Machine-learning estimates, not calculations

Calculations on a complex of Fe on the C site and substitutional Sb on the C sublattice in 4H-SiC with estimated HSE06 (remark: shallow levels aren't counted) yield a position of the 0/-1 level above the VBM of 2.76 eV.
With ML-estimated HSE06, we obtain for La on the Zr sublattice with an extra N atom between lattice sites as its nearest neighbour in monoclinic ZrO2 [P21/c] a charge-conserving binding energy for La_Zr(-1) + N_i(+1) → La_Zr–N_i(0) of 0.7 eV.
Calculations on the nearest-neighbour configuration of Li occupying one Hf site and Ca at a site normally held by Hf in monoclinic HfO2 [P21/c] with ML-predicted HSE06 (remark: shallow levels aren't counted) yield a -3/-5 charge-state transition energy above the VBM of 2.53 eV.
Calculations on Au on Si's site next to interstitial Cu in silicon with surrogate HSE06 yield a complex binding energy for total charge -1 of 1.16 eV.
With ML-HSE06, we obtain for a complex of Hf substituting for Al and interstitial C in α-Al2O3 [R-3c] (remark: shallow levels aren't counted) a transition level for +3/+2 relative to the VBM of 1.95 eV.